Predictions of a model fitted to DFT for real and hypothetical materials (not calculations)

ML-r2SCAN run on AgCdZnAlTe4 (I-4) finished: average electron effective mass = 0.128 m₀
ML-r2SCAN+rVV10 run on C4H7GdP5 (Cmcm) finished: average electron effective mass = 2.54 m₀
ML-r2SCAN+rVV10 run on Ag3NbSe4 (P1) finished: average electron effective mass = 1.62 m₀
ML-r2SCAN run on Be2ZrW8O28 (P21) finished: average electron effective mass = 1.71 m₀